Estimated by a model fitted to DFT

tetragonal Ta2Ni(110)/trigonal Sc2C(01-11) interface
functional: surrogate r²SCAN+rVV10
work of separation: 3.5 J/m²

cubic NaF(100)/cubic Cs2SnCl6(100) interface
functional: surrogate r²SCAN+rVV10
work of separation: 0.2 J/m²

P4/nmm NdOCl(001) on Fm-3m CeO2(111)
functional: surrogate r²SCAN+rVV10
work of separation: 0.4 J/m²

P-3m1 TiSe2(0001) on Cmcm SnSe(010)
functional: surrogate r²SCAN+rVV10
remark: this method failed a lab check: work of separation
work of separation: 0.4 J/m²

cubic LaPb3(110)/cubic Si(110) interface
functional: surrogate r²SCAN+rVV10
remark: this method failed a lab check: work of separation
work of separation: 1.9 J/m²

trigonal SiO2(01-11)/cubic Ag2O(100) interface
functional: surrogate r²SCAN+rVV10
work of separation: 1.5 J/m²

tetragonal LuVO4(100)/orthorhombic Cu2ZnSiS4(010) interface
functional: surrogate r²SCAN+rVV10
work of separation: 0.8 J/m²

cubic Pd13Te3(111)/hexagonal CdSe(0001)B interface
functional: surrogate r²SCAN+rVV10
remark: this method failed a lab check: work of separation
work of separation: 1.8 J/m²

tetragonal CuMnAs(001)/tetragonal K2UO4(001) interface
functional: surrogate r²SCAN+rVV10
remark: this method failed a lab check: work of separation
work of separation: 0.4 J/m²

cubic LuPd(110)/tetragonal MnF2(100) interface
functional: surrogate r²SCAN+rVV10
remark: this method failed a lab check: work of separation
work of separation: 2.1 J/m²

rhombohedral NaNO3(0001)/rhombohedral ZnTiO3(0001) interface
functional: surrogate r²SCAN+rVV10
work of separation: 0.4 J/m²

P6/mmm MgB2(10-11) on R-3m RbLaSe2(0001)
functional: surrogate r²SCAN+rVV10
remark: this method failed a lab check: work of separation
work of separation: 0.3 J/m²

cubic Y2C3(100)/tetragonal Ba2ZrO4(001) interface
functional: surrogate r²SCAN+rVV10
remark: this method failed a lab check: work of separation
work of separation: 1 J/m²

cubic Cu3NbS4(100)/tetragonal Cu2WS4(001) interface
functional: surrogate r²SCAN+rVV10
work of separation: 0.7 J/m²

Im-3m Mo(110) on Pnma Ca2Sn(001)
functional: surrogate r²SCAN+rVV10
remark: this method failed a lab check: work of separation
work of separation: 2.2 J/m²

Pm-3m BaMoO3(100) on Pm-3m SrTl(111)
functional: surrogate r²SCAN+rVV10
work of separation: 2 J/m²